Formula; Symmetry; Theory; Remark; Result
amorphous Si74B18La8 oxynitride with 42% N; -; ML-r2SCAN+rVV10; a learned potential made the glass; Young's modulus 113 GPa
interface between Mo3Si and O-terminated diamond(001); -; ML-r2SCAN with HSE06 band edges; this method failed a lab check; electron injection barrier 3.16 eV
BaRaLi2H6; Pm-3m, No. 221; ML-r2SCAN; -; ε_s 14.3
Ga7Te10; R32, No. 155; ML-r2SCAN; -; electronic contribution to the dielectric constant 8.8